ZrO2 (110) (#205), from the bulk band edges
functional: ML-r²SCAN
IP: 6.15 eV

Ca3MgGe2 (121) (#72), from the bulk band edges
functional: ML-HSE
IP: 2.78 eV

Mn6NiSbP8O32 (20-1) (#6), from the bulk band edges
functional: ML-r2SCAN+U
IP: 7.29 eV

CaBi6O4(PO4)4 (001) (#2), from the bulk band edges
functional: ML-r²SCAN
IP: 6.23 eV

PbTiSnO6 (P21/c), (102) surface, from the bulk band edges
functional: ML-HSE
IP: 8.49 eV

Cu2HgGeS4 (I-42m), (101) surface, from the bulk band edges
functional: ML-r²SCAN
IP: 5.01 eV

B16H36Ag2N4O5 (021) (#5), from the bulk band edges
functional: ML-r2SCAN+rVV10
IP: 5.77 eV

Hf3N4 (Fd-3m), (100) surface, from the bulk band edges
functional: ML-r²SCAN
IP: 4.62 eV

La2ScTl3Se6 (0001) (#166), from the bulk band edges
functional: ML-r2SCAN+rVV10
IP: 3.95 eV

CuCd2(PO4)2 (P-1), (100) surface, from the bulk band edges
functional: ML-HSE
IP: 7.96 eV

NaPO3 (R-3c), (10-10) surface, from the bulk band edges
functional: ML-HSE
IP: 8.26 eV

K3Rb2Tm5S10 (0001) (#166), from the bulk band edges
functional: ML-r²SCAN
remark: 4f levels left out
IP: 1.72 eV

Zn3MoN4 (Pmn21), (100) surface, from the bulk band edges
functional: ML-r²SCAN
IP: 5.74 eV

BaZnGe2O6 (010) (#15), from the bulk band edges
functional: ML-r²SCAN
IP: 6.78 eV

Y2Te3 (010) (#70), from the bulk band edges
functional: ML-HSE
IP: 5.27 eV

BaGeAs2S8 (021) (#14), from the bulk band edges
functional: ML-HSE
IP: 6.61 eV

FeSbSe (001) (#14), from the bulk band edges
functional: ML-r2SCAN+rVV10
IP: 4.87 eV

NaCeAsS4 (110) (#40), from the bulk band edges
functional: ML-HSE
IP: 6.21 eV

C8H8CdN6S2 (210) (#14), from the bulk band edges
functional: ML-HSE
IP: 7.08 eV

CaGa2P2 (10-11) (#194), from the bulk band edges
functional: ML-r2SCAN+rVV10
IP: 2.86 eV

BiTlMoO6 (11-20) (#163), from the bulk band edges
functional: ML-HSE
IP: 6.89 eV

Sr3NiNb2O9 (P-3m1), (01-12) surface, from the bulk band edges
functional: ML-HSE
IP: 6.28 eV

Dy3Ag3As4 (I-43d), (211) surface, from the bulk band edges
functional: ML-r²SCAN
remark: 4f levels left out
IP: 4.61 eV

ZnSnAs2 (101) (#122), from the bulk band edges
functional: ML-HSE
IP: 4.88 eV

SrCa3Te2O2 (010) (#65), from the bulk band edges
functional: ML-r2SCAN+rVV10
IP: 4.34 eV

Nd2GeB2O8 (001) (#60), from the bulk band edges
functional: ML-HSE
remark: 4f levels left out
IP: 7.68 eV

Be2TiOF6 (010) (#9), from the bulk band edges
functional: ML-r²SCAN
IP: 10.25 eV

CaMoO4 (P2/c), (010) surface, from the bulk band edges
functional: ML-r²SCAN
IP: 7.50 eV

CaYAsS (0001) (#160), from the bulk band edges
functional: ML-r2SCAN+rVV10
IP: 2.83 eV

InGd2N3 (Cmc21), (010) surface, from the bulk band edges
functional: ML-HSE
IP: 4.10 eV

HfTeS4 (100) (#12), from the bulk band edges
functional: ML-HSE
IP: 6.17 eV

CaCu2O3 (100) (#59), from the bulk band edges
functional: ML-HSE
IP: 5.26 eV